Estimated by a model fitted to DFT

monoclinic HfO2 (P21/c, monoclinic), substitutional tellurium on the oxygen site paired with substitutional tantalum on the hafnium site / ML-predicted HSE / association energy ((Ta_Hf-Te_O)⁺ from Ta_Hf⁺ + Te_O⁰, > 0 is attractive) 0.4 eV